Surrogate-model predictions

Task: estimate the ML-HSE06 result for the nearest-neighbour configuration of Na on the Ga sublattice and substitutional Li on the Ga site in β-Ga2O3 (remark: shallow levels aren't counted).
Answer: thermodynamic -2/-3 level above the valence band 2.38 eV

Task: estimate the estimated HSE06 result for a magnesium atom occupying a zirconium site beside a beryllium atom occupying a zirconium site in Hf0.5Zr0.5O2 in hafnia's polar orthorhombic form, with Hf and Zr in alternate (001) planes (remark: shallow levels aren't counted).
Answer: 0/-1 level relative to the VBM 1.44 eV

Task: estimate the ML-HSE06 result for a single F interstitial adjacent to C substituting for Al in α-Al2O3 (remark: shallow levels aren't counted).
Answer: location of ε(-2/-4) above the valence band edge 6.74 eV

Task: estimate the ML-HSE06 result for the As_S-Ti_Mo complex in bulk 2H-MoS2 (remark: shallow levels aren't counted).
Answer: E(-2/-3) − E_VBM 1.44 eV

Task: estimate the surrogate HSE06 result for substitutional Bi on the Si site with Bi on the Si sublattice as its nearest neighbour in 4H-SiC (remark: shallow levels aren't counted).
Answer: thermodynamic +2/0 level above the valence band 1.93 eV

Task: estimate the ML-predicted HSE06 result for the N_O-Ni_i pair in monoclinic ZrO2 (remark: shallow levels aren't counted).
Answer: energy of the +4/+3 transition above the valence band top 1.2 eV

Task: estimate the estimated HSE06 result for a lithium atom occupying an yttrium site paired with substitutional phosphorus on the oxygen sublattice in bixbyite Y2O3 (remark: shallow levels aren't counted).
Answer: transition level above valence band (-1/-2) 3.44 eV

Q: What does surrogate HSE06 give for the Cl_i-Li_i pair in silicon (remark: shallow levels aren't counted)?
A: The ε(+2/+1) above the valence band maximum is 0.67 eV.